Surrogate-model predictions

According to ML-r2SCAN+rVV10, the cubic iridium(110)/orthorhombic strontium stannate (001) interface (remark: this method failed a lab check: work of separation) has an ideal work of separation of 2.38 J m⁻².

At the ML-r2SCAN+rVV10 level, P42/mnm CoGa3(001) on F-43m AlSb(100) (remark: this method failed a lab check: work of separation) shows an ideal work of separation of 2.13 J m⁻².

According to ML-r2SCAN+rVV10, I4/mcm CoSn2(100) on Pm-3n W(111) has an ideal work of separation of 3.9 J m⁻².

According to ML-r2SCAN+rVV10, the TiSi2-type RuAl2(001)/trigonal hafnium disulfide (0001) interface has an ideal work of separation of 0.69 J m⁻².

At the ML-r2SCAN+rVV10 level, P3121 GaPO4(0001) on Pnma PbBr2(001) shows an ideal work of separation of 1.13 J m⁻².

At the ML-r2SCAN+rVV10 level, nickel(111) on lanthanum oxyorthosilicate (−101) (remark: this method failed a lab check: a work of adhesion's change between two substrates) shows an ideal work of separation of 1.24 J m⁻².

At the ML-r2SCAN+rVV10 level, P-62m SrAs(10-10) on I41/a SrZnF4(101) shows an ideal work of separation of 1.57 J m⁻².

At the ML-r2SCAN+rVV10 level, the hexagonal holmium(0001)/rhombohedral neodymium aluminate (0001) interface (remark: this method failed a lab check: work of separation) shows an ideal work of separation of 2.24 J m⁻².

According to ML-r2SCAN+rVV10, the tetragonal tetrapalladium sulfide (100)/cubic praseodymium hexaboride (111) interface has an ideal work of separation of 3.14 J m⁻².

At the ML-r2SCAN+rVV10 level, P63/mmc Tm(0001) on Cmcm YSi(010) shows an ideal work of separation of 1.97 J m⁻².

At the ML-r2SCAN+rVV10 level, the CrB-type tantalum monoboride (010)/trigonal Ni2In3(10-10) interface shows an ideal work of separation of 4.4 J m⁻².

At the ML-r2SCAN+rVV10 level, the cubic Pd3Sn(110)/antifluorite sodium telluride (110) interface (remark: this method failed a lab check: work of separation) shows an ideal work of separation of 1.22 J m⁻².

At the ML-r2SCAN+rVV10 level, the hexagonal nickel nitride (11-21)/orthorhombic MgTe2O5(001) interface (remark: this method failed a lab check: work of separation) shows an ideal work of separation of 0.72 J m⁻².

According to ML-r2SCAN+rVV10, the monoclinic zirconium tritelluride (001)/hexagonal Sc5Si3(10-10) interface has an ideal work of separation of 1.98 J m⁻².

According to ML-r2SCAN+rVV10, the B2 TiRe(110)/α-MoB(001) interface has an ideal work of separation of 5.88 J m⁻².

According to ML-r2SCAN+rVV10, Fd-3m LaRh2(100) on P21/c ZnAs2(100) (remark: this method failed a lab check: work of separation) has an ideal work of separation of 2.12 J m⁻².